Output of a DFT surrogate for possibly hypothetical materials:

[ML-r2SCAN meta-GGA] LaCu2 on a CdTe(001) substrate: interfacial energy = -1.09 J/m²
[ML-r2SCAN meta-GGA] monoclinic CsSc10Se12 (space group P2/m): formation energy per atom = -1.89 eV/atom
[an ML model of a learned potential] Si0.47Al0.3Ti0.23OxNy glass (N/(N+O) = 0.31): density = 2.99 g/cc
[ML-HSE06 + SOC] GaAs1−xSbx (x = 0.5625)/In0.5Al0.5As0.3125Sb0.6875 grown on Al0.1875Ga0.8125Sb(001) (remark: this method failed a lab check): valence band offset (GaAs0.4375Sb0.5625 relative to In0.5Al0.5As0.3125Sb0.6875) = 0.22 eV
[ML-r2SCAN+rVV10 and PBEsol+U] CrSiTe3 (space group R-3): ε(0) = 15.0
[ML-r2SCAN+rVV10] Nb2O5-MgO-B2O3 glass (32.4 mol% Nb2O5 and 8.5 mol% B2O3, balance MgO) (remark: a learned potential made the glass): elastic modulus (E) = 92 GPa
[ML-r2SCAN meta-GGA] Tc on amorphous Al2O3 with 2 O/nm² between them (remark: a learned potential made the glass): W_sep (unrelaxed) = 2.02 J/m²
[ML-HSE06 + SOC] In0.375Ga0.625As0.5Sb0.5/AlP0.25Sb0.75 on InP(110) (remark: this method failed a lab check): valence band offset (In0.375Ga0.625As0.5Sb0.5 relative to AlP0.25Sb0.75) = 0.39 eV
[ML-r2SCAN+rVV10] As25Ge7Se30Te38 glass (remark: a learned potential made the glass): elastic modulus (E) = 17.0 GPa
[ML-r2SCAN+rVV10] Al(001) on CaWO4(001) (scheelite structure) (remark: this method failed a lab check): interfacial work of separation = 0.57 J/m²
[ML-HSE06 + SOC] InxAl1−xSb (x = 0.125)/In0.6875Al0.3125As0.125P0.875 grown on InP(001) (remark: this method failed a lab check): conduction band offset (In0.6875Al0.3125As0.125P0.875 relative to In0.125Al0.875Sb) = -0.20 eV
[ML-r2SCAN+rVV10] SrZnSe2 (space group Pnma): shear modulus = 22.7 GPa
[ML-r2SCAN+rVV10] bilayer CrCuP2S6 (remark: this method failed a lab check): work of adhesion = 0.268 J/m²
[ML-r2SCAN+rVV10] tetragonal Ag2MnS4Si (space group I-42m): hole effective mass mh* = 1.99 m_e
[ML-r2SCAN meta-GGA] amorphous Ba53Ta35B12 (remark: a learned potential made the glass; the modulus is about 15% above a fully relaxed glass's): elastic modulus (E) = 22.3 GPa
[ML-r2SCAN meta-GGA] orthorhombic Cs2S4SmY (space group Pmma): ε∞ = 4.63